ML estimates (not calculations).

## Y2Te5O13 (P-1), (001) surface, from the bulk band edges
ML-r²SCAN+rVV10 results
ionization potential: 5.49 eV

## UMg2Li3Se6(20-1) surface (C2/m, monoclinic), from the bulk band edges
ML-r²SCAN+rVV10 results
ionization potential: 5.18 eV

## Li<sub>2</sub>MgGeO<sub>4</sub>(102) (I-42m), from the bulk band edges
ML-HSE06 hybrid DFT results
ionization potential: 7.71 eV

## ScAlO<sub>3</sub>(10-1) (C2/m), from the bulk band edges
ML-r2SCAN meta-GGA results
ionization potential: 6.78 eV

## YPO<sub>4</sub>(11-1) (C2/c), from the bulk band edges
ML-r²SCAN+U results
ionization potential: 6.22 eV

## CaVSi<sub>2</sub>O<sub>7</sub>(103) (I4/m), from the bulk band edges
ML-r²SCAN+U results
ionization potential: 6.67 eV

## Ce<sub>2</sub>N<sub>2</sub>O(0001) (P-3m1), from the bulk band edges
ML-r2SCAN meta-GGA results
ionization potential: 5.17 eV

## FeSeF<sub>7</sub>(10-14) (R3c), from the bulk band edges
ML-HSE06 hybrid DFT results
ionization potential: 10.44 eV

## Sr<sub>2</sub>GeO<sub>4</sub>(110) (I4/mmm), from the bulk band edges
ML-r²SCAN+U results
ionization potential: 6.31 eV

## InGaP2 (P-4m2), (112) surface, from the bulk band edges
ML-r2SCAN meta-GGA results
ionization potential: 5.36 eV

## Ba3AlO4F (Pnma), (100) surface, from the bulk band edges
ML-r2SCAN meta-GGA results
ionization potential: 4.82 eV

## Mg<sub>2</sub>CdZnTe<sub>4</sub>(102) (I-42m), from the bulk band edges
ML-HSE06 hybrid DFT results
ionization potential: 6.04 eV

## Rb<sub>2</sub>MnS<sub>2</sub>(110) (Ibam), from the bulk band edges
ML-r²SCAN+rVV10 results
ionization potential: 2.29 eV

## RbLiZnTe<sub>2</sub>(111) (P-43n), from the bulk band edges
ML-HSE06 hybrid DFT results
ionization potential: 4.64 eV

## SnGe<sub>2</sub>N<sub>4</sub>(010) (Cmm2), from the bulk band edges
ML-HSE06 hybrid DFT results
ionization potential: 6.74 eV

## AgSiNbO<sub>5</sub>(11-1) (C2/c), from the bulk band edges
ML-HSE06 hybrid DFT results
ionization potential: 7.61 eV

## SmYBi<sub>3</sub>B<sub>3</sub>O<sub>12</sub>(11-20) (R3c), from the bulk band edges
ML-r2SCAN meta-GGA results
remark: 4f levels left out
ionization potential: 6.07 eV

## HfGe<sub>2</sub>N<sub>4</sub>(0001) (P-3m1), from the bulk band edges
ML-HSE06 hybrid DFT results
ionization potential: 7.11 eV

## SiP<sub>2</sub>(10-1) (P2<sub>1</sub>/c), from the bulk band edges
ML-HSE06 hybrid DFT results
ionization potential: 5.94 eV

## C<sub>13</sub>H<sub>13</sub>ClN<sub>2</sub>O<sub>2</sub>(001) (P2<sub>1</sub>), from the bulk band edges
ML-HSE06 hybrid DFT results
ionization potential: 6.13 eV

## K<sub>2</sub>Pd<sub>3</sub>HfSe<sub>6</sub>(12-32) (R-3m), from the bulk band edges
ML-HSE06 hybrid DFT results
ionization potential: 5.38 eV

## Na2SiTeO6 (P-31c), (10-11) surface, from the bulk band edges
ML-r2SCAN meta-GGA results
ionization potential: 6.70 eV

## SrCd<sub>2</sub>Sb<sub>2</sub>(0001) (P-3m1), from the bulk band edges
ML-r2SCAN meta-GGA results
ionization potential: 4.27 eV

## scheelite-type NaReO<sub>4</sub>(001), from the bulk band edges
ML-HSE06 hybrid DFT results
ionization potential: 8.94 eV